crystal; space group; method; predicted bandgap [eV]
SrSi(BO3)2; Ibam; ML-DFT-HSE06; 7.0